Calculated results with some random noise added

approximate hybrid DFT (HSE06) predicts that Lu on Hf's site next to S on O's site in monoclinic HfO2 [P21/c] (remark: a level of Lu_Hf–S_O may be missing) has a pair binding energy for neutral pair from neutral constituents (isolated defects minus complex) of 2.02 eV.